Machine-learning estimates, not calculations

tetragonal BaTiO₃(210) covered by cubic Li₃Sb(111) / ML-r2SCAN+rVV10 / separation work 1.51 J m⁻²
Pm-3m LiTl(110) on C2/m Ni3Sn4(001) / ML-r2SCAN+rVV10 / separation work 1.39 J m⁻²
hexagonal Li₃P(0001) covered by tetragonal CuAl₂(110) / ML-r2SCAN+rVV10 (remark: this method failed a lab check: work of separation) / separation work 1.01 J m⁻²
Fm-3m HfC(100) on P4132 Ta3Al2C(100) / ML-r2SCAN+rVV10 / separation work 3.36 J m⁻²
tetragonal Ir₃Si(001) covered by cubic TbZn(110) / ML-r2SCAN+rVV10 / separation work 4.46 J m⁻²
P4/mmm Ca3BN3(110) on Pna21 CdP2(100) / ML-r2SCAN+rVV10 / separation work 0.77 J m⁻²
hexagonal CuI(101̄0) covered by cubic Pt(100) / ML-r2SCAN+rVV10 (remark: this method failed a lab check: work of separation) / separation work 1.75 J m⁻²
RuAl(110)–MgF₂(110) (rutile type) interface / ML-r2SCAN+rVV10 (remark: this method failed a lab check: a work of adhesion's change between two substrates) / ideal work of separation (W_sep) 0.62 J m⁻²
monoclinic SrBi₂O₄(100) covered by cubic CaTe(100) / ML-r2SCAN+rVV10 / separation work 0.35 J m⁻²
Re(0001)–ZrO2-ended BaZrO₃(001) (cubic perovskite type) interface / ML-r2SCAN+rVV10 (remark: this method failed a lab check: a work of adhesion's change between two substrates) / ideal work of separation (W_sep) 1.42 J m⁻²
Pm-3m VRh3(111) on Pnma GdAlO3(110) / ML-r2SCAN+rVV10 (remark: this method failed a lab check: work of separation) / separation work 1.54 J m⁻²
rhombohedral Bi₂GeTe₄(0001) covered by monoclinic ScAl₃N₄(010) [wurtzite (11-20)] / ML-r2SCAN+rVV10 / separation work 0.44 J m⁻²
trigonal BeF₂(101̄0) covered by rhombohedral Al₂O₃(011̄2) / ML-r2SCAN+rVV10 / separation work 2.43 J m⁻²
orthorhombic NiB(110) covered by tetragonal CuAl₂(101) / ML-r2SCAN+rVV10 / separation work 3.38 J m⁻²
orthorhombic TaB(010) covered by cubic Yb(100) / ML-r2SCAN+rVV10 / separation work 2.85 J m⁻²
tetragonal Cs₂HgO₂(101) covered by GaSe(0001) (P6₃/mmc) / ML-r2SCAN+rVV10 / separation work 0.16 J m⁻²
hexagonal CaIn₂P₂(0001) covered by monoclinic TaTe₂(201̄) / ML-r2SCAN+rVV10 (remark: this method failed a lab check: work of separation) / separation work 0.98 J m⁻²
tetragonal BaHfN₂(001) covered by trigonal Ba₃MgNb₂O₉(101̄2) / ML-r2SCAN+rVV10 / separation work 0.67 J m⁻²
monoclinic HfZrO₄(102) [ferroelectric hafnia (210)] covered by orthorhombic RuP₂(010) / ML-r2SCAN+rVV10 / separation work 1.19 J m⁻²
tetragonal SrHBr(001) covered by cubic MgO(100) / ML-r2SCAN+rVV10 / separation work 0.27 J m⁻²
cubic Ir(110) covered by tetragonal WSi₂(001) / ML-r2SCAN+rVV10 / separation work 5.21 J m⁻²
hexagonal MgB₂(0001) covered by cubic LaPb₃(111) / ML-r2SCAN+rVV10 / separation work 2.45 J m⁻²
Cr(110)–MgB-ended MgB₂(101̄4) (aluminium diboride type) interface / ML-r2SCAN+rVV10 (remark: this method has passed no lab check, and failed one on pairs that react) / ideal work of separation (W_sep) 3.18 J m⁻²
monoclinic Nb₆C₅(021) covered by cubic ScAs(100) / ML-r2SCAN+rVV10 / separation work 1.76 J m⁻²